Machine-learning estimates, not calculations

Task: estimate the estimated r²SCAN result for Co_i migration in anatase TiO2 [I41/amd] (q=0).
Answer: migration barrier 0.66 eV

Task: estimate the estimated r²SCAN result for Ar_i migration in zircon-type HfSiO4 [I41/amd] (q=0).
Answer: migration barrier 0.17 eV

Task: estimate the ML-predicted HSE06 result for the carbon-lutetium pair (C_i–Lu_Zr) in ordered Hf0.5Zr0.5O2 [Pc] (an ordered alloy).
Answer: binding energy (positive if they attract) (Fermi level at mid-gap) 0.92 eV

Q: What does ML-predicted HSE06 give for migration of the Sr_Ca–V_Ca pair in fluorite-type CaF2 [Fm-3m] (q=-2)?
A: The migration barrier is 2.48 eV.

Task: estimate the surrogate r²SCAN result for N_i migration in bixbyite In2O3 [Ia-3] (q=-1).
Answer: migration barrier 1.82 eV

Task: estimate the ML-r²SCAN result for Ga migration by the interstitial mechanism in ZrSiO4 [I41/amd] (zircon-type, charge +3).
Answer: migration barrier 0.33 eV

Task: estimate the surrogate HSE06 result for the niobium-molybdenum pair (Nb_Al–Mo_Al) in zincblende AlAs.
Answer: binding energy (positive if they attract) (Mo_Al(+1) + Nb_Al(+2) → Mo_Al–Nb_Al(+3)) -0.49 eV

Q: What does ML-estimated HSE06 give for the lithium-carbon pair (Li_i–C_Si) in α-quartz SiO2 [P3221]?
A: The binding energy (positive if they attract) (C_Si(0) + Li_i(0) → C_Si–Li_i(0)) is 1.89 eV.